Q: What does ML-r2SCAN give for RbK2AlF6 in P2_1/c?
A: The electron effective mass m* is 0.54 m_e.

Q: What does ML-r2SCAN+rVV10 give for K2NaAlSb2 in Ibam?
A: The hole effective mass m_h* is 1.13 m_e.

Q: What does ML-r2SCAN+rVV10 give for K2HgSe2 in C2/m?
A: The electron effective mass m* is 0.42 m_e.

Q: What does ML-r2SCAN give for Ba3CoAs3C9N12 in P-31m?
A: The electron effective mass m* is 1.94 m_e.

Task: estimate the ML-HSE06 result for SiO(SO3) in P21/c.
Answer: ΔH_f -1.89 eV per atom

Q: What does ML-r2SCAN+rVV10 with HSE06 band edges give for a Ru(0001) contact to ML MoSSe (Se side down) (remark: this method failed a lab check)?
A: The electron injection barrier is 0.93 eV.

Task: estimate the ML-r2SCAN result for La2Rh3PdGe2 in P3m1.
Answer: predicted bandgap energy 0.00 eV

Task: estimate the ML-r2SCAN result for the (10-12) surface of W2Co3Ru3 in P-6m2.
Answer: WF 4.51 eV

Task: estimate the ML-HSE06 result for C3H6NO5PZn in P2_1/c.
Answer: predicted bandgap energy 6.56 eV

Q: What does ML-r2SCAN give for Ge and Si on each other's sites in Cd2SiGeP4 in I-4 (charge: 0)?
A: The formation energy of a close antisite pair is 0.08 eV.

Task: estimate the ML-r2SCAN+rVV10 result for bilayer Ti2PI2 (remark: this method failed a lab check).
Answer: work of adhesion (W_ad) 0.286 J/m²

Q: What does ML-r2SCAN+rVV10 with HSE06 band edges give for tetragonal V3B2(100) deposited on cubic InAs(110) (remark: this method failed a lab check)?
A: The electron injection barrier is -0.33 eV.

Q: What does ML-r2SCAN, quasi-harmonic to first order give for Mn12Nb4Ge3W4N2 in P4/mmm?
A: The direction-averaged linear expansion coefficient α_L(300 K) computed with the r2SCAN functional is 8.9 ppm/K.

Task: estimate the ML-HSE06 result for Zr8Mo15O60(SO4) in Cm.
Answer: ε_∞ 3.28

Task: estimate the ML-r2SCAN+rVV10 result for a Sb(01-12) contact to ML WS2.
Answer: unrelaxed work of separation W_sep 0.35 J/m²

Task: estimate the ML-r2SCAN result for Sc6Ni2Ge in Immm.
Answer: ΔH_f -0.46 eV per atom

Task: estimate the ML-r2SCAN result for Hf2S5 in Cmcm (temperature: 300).
Answer: r2SCAN-BTE orientationally averaged lattice thermal conductivity at room temperature in the isotopically pure limit 9.9 W/(m K)

Q: What does ML-r2SCAN+rVV10 give for Mn14H13BrN2OCu in P-1?
A: The hole effective mass m_h* is 5.9 m_e.

Task: estimate the ML-r2SCAN with hybrid band edges result for the Ga0.6La0.4O1.5/Ge interface (remark: a learned potential made the glass; this method failed a lab check).
Answer: ΔE_c (Ga0.6La0.4O1.5 relative to Ge) 1.77 eV

Task: estimate the ML-r2SCAN result for the (331) facet of Pt2AgBi in Fm-3m.
Answer: WF 4.45 eV

Task: estimate the ML-HSE06 result for LaHfNbS6 in Pna2_1.
Answer: predicted bandgap energy 1.50 eV

Q: What does ML-HSE06 on a learned potential's paths give for migration of the La vacancy in La9In5S21 in R3 (ion charge: 1, path: the easiest)?
A: The migration energy ΔE_m is 1.46 eV.

Q: What does ML-HSE06 give for CaZr(PO4)2 in C2/m?
A: The ε_∞ is 2.85.

Q: What does ML-r2SCAN+rVV10 with HSE06 band edges give for I4/mcm FeSn2(110) on Pmc21 AlInN2(110) [wurtzite (10-10)] (remark: this method failed a lab check)?
A: The electron injection barrier is 0.42 eV.

Task: estimate the ML-r2SCAN result for Pb2LaNbO6 in Pc (remark: without LO-TO splitting).
Answer: highest Γ-point phonon frequency 764 cm^-1

Task: estimate the ML-r2SCAN result for Y7Mn2Al4Ni9 in R-3m.
Answer: B_0 100 GPa

Task: estimate the ML-r2SCAN+U result for Cr2W3O12 in Pbcn.
Answer: B_0 46.4 GPa

Q: What does ML-r2SCAN give for ScTi2VB8 in Fmmm?
A: The bulk resistivity at room temperature is 10.3 μΩ·cm.

Q: What does ML-r2SCAN give for the Rh2Si/O-terminated diamond(111) metal-semiconductor junction?
A: The areal energy density of the interface is -3.16 J/m².

Q: What does ML-r2SCAN+rVV10 with HSE06 band edges give for O on N's site in ZrNCl in R-3m (in the growth that favours it most) (remark: further charges may be stable)?
A: The formation energy with the Fermi level at midgap is -1.16 eV.

Task: estimate the ML-r2SCAN result for a dilute Ti solute in ruthenium in P6_3/mmc.
Answer: E_sol relative to the pure solute element -1.09 eV

Task: estimate the ML-r2SCAN result for Zn2Se3O8 in C2/c (remark: without LO-TO splitting).
Answer: highest Γ-point phonon frequency 861 cm^-1